interface between crystalline OsW and HfO2 / ML-r²SCAN (remark: a learned potential made the glass) / unrelaxed work of separation: 2.8 J/m²
interface between Mn3Co and HfO2, interfacial oxygen 2 nm⁻² / ML-r²SCAN (remark: a learned potential made the glass) / unrelaxed work of separation: 2.8 J/m²
interface between Ru3La and Al2O3, interfacial oxygen 2 nm⁻² / ML-r²SCAN (remark: a learned potential made the glass) / unrelaxed work of separation: 2.4 J/m²
interface between BaPt and ZrO2 / ML-r²SCAN (remark: a learned potential made the glass) / unrelaxed work of separation: 2.0 J/m²